Approximate values from a learned model for known or invented materials.

[ML-r²SCAN] amorphous Ta54Zr41Ti5 oxide (remark: a learned potential made the glass): dielectric constant κ (static) = 21
[ML-r²SCAN] amorphous Sb47Ga53 (remark: a learned potential made the glass): dielectric constant κ (static) = 24
[ML-r²SCAN] amorphous Hf83Ti17 oxide (remark: a learned potential made the glass): dielectric constant κ (static) = 21
[ML-r²SCAN] Al0.61Y0.39O1.167N0.222 glass (remark: a learned potential made the glass): dielectric constant κ (static) = 13
[ML-r²SCAN] Ge22As3Se75 glass (remark: a learned potential made the glass): dielectric constant κ (static) = 8
[ML-r²SCAN] (La2O3)0.562(TiO2)0.438 glass (remark: a learned potential made the glass): dielectric constant κ (static) = 25
[ML-r²SCAN] (SiO2)0.667(TiO2)0.308(B2O3)0.026 glass (remark: a learned potential made the glass): dielectric constant κ (static) = 6.2
[ML-r²SCAN] a-Si–Al–O–N (35 at.% Si, 5.7 at.% Al, 20.8 at.% O and 38.5 at.% N) (remark: a learned potential made the glass): dielectric constant κ (static) = 8
[ML-r²SCAN] (TiO2)0.37(SrO)0.34(SiO2)0.29 glass (remark: a learned potential made the glass): dielectric constant κ (static) = 13
[ML-r²SCAN] amorphous Ge22Si25Te53 (remark: a learned potential made the glass): dielectric constant κ (static) = 16
[ML-r²SCAN] (WO3)0.56(GeO2)0.341(Al2O3)0.099 glass (remark: a learned potential made the glass): dielectric constant κ (static) = 7.4
[ML-r²SCAN] (SiO2)0.67(ZrO2)0.33 glass (remark: a learned potential made the glass): dielectric constant κ (static) = 7.2
[ML-r²SCAN] (CaO)0.453(SiO2)0.384(Al2O3)0.163 glass (remark: a learned potential made the glass): dielectric constant κ (static) = 9
[ML-r²SCAN] (Ta2O5)0.481(SiO2)0.267(ZnO)0.252 glass (remark: a learned potential made the glass): dielectric constant κ (static) = 14
[ML-r²SCAN] amorphous Nb88Ti12 oxynitride with 47% N (remark: a learned potential made the glass): dielectric constant κ (static) = 33
[ML-r²SCAN] amorphous La42Ba33Fe25 oxide (remark: a learned potential made the glass): dielectric constant κ (static) = 19
[ML-r²SCAN] (Ta2O5)0.411(Al2O3)0.375(TiO2)0.214 glass (remark: a learned potential made the glass): dielectric constant κ (static) = 14
[ML-r²SCAN] a-Si–B–O–N (28.7 at.% Si, 8.1 at.% B, 50.6 at.% O and 12.6 at.% N) (remark: a learned potential made the glass): dielectric constant κ (static) = 4.3
[ML-r²SCAN] amorphous La68Hf32 oxide (remark: a learned potential made the glass): dielectric constant κ (static) = 24
[ML-r²SCAN] amorphous Ti61Hf21Ca18 oxynitride with 27% N (remark: a learned potential made the glass): dielectric constant κ (static) = 26
[ML-r²SCAN] (ZrO2)0.415(SiO2)0.262(PbO)0.23(La2O3)0.093 glass (remark: a learned potential made the glass): dielectric constant κ (static) = 18
[ML-r²SCAN] amorphous Y28Zr28Zn27Al17 oxide (remark: a learned potential made the glass): dielectric constant κ (static) = 18
[ML-r²SCAN] non-crystalline Sn48In40Ge12 (remark: a learned potential made the glass): dielectric constant κ (static) = 27
[ML-r²SCAN] Al17Sb10Te67Se6 glass (remark: a learned potential made the glass): dielectric constant κ (static) = 26
[ML-r²SCAN] amorphous Pt75Li15Si10 oxide (remark: a learned potential made the glass): dielectric constant κ (static) = 12
[ML-r²SCAN] In17Si32Te51 glass (remark: a learned potential made the glass): dielectric constant κ (static) = 16
[ML-r²SCAN] (Al2O3)0.354(ZrO2)0.462(La2O3)0.185 glass (remark: a learned potential made the glass): dielectric constant κ (static) = 17
[ML-r²SCAN] amorphous Si96Fe4 oxide (remark: a learned potential made the glass): dielectric constant κ (static) = 3.9
[ML-r²SCAN] Ag21Sn6Se73 glass (remark: a learned potential made the glass): dielectric constant κ (static) = 19
[ML-r²SCAN] (HfO2)0.775(ZrO2)0.178(Al2O3)0.047 glass (remark: a learned potential made the glass): dielectric constant κ (static) = 19
[ML-r²SCAN] (La2O3)0.479(ZrO2)0.347(Sc2O3)0.174 glass (remark: a learned potential made the glass): dielectric constant κ (static) = 25
[ML-r²SCAN] Si₀.₆₃Al₀.₂₁W₀.₁₆Ox glass (remark: a learned potential made the glass): dielectric constant κ (static) = 4.9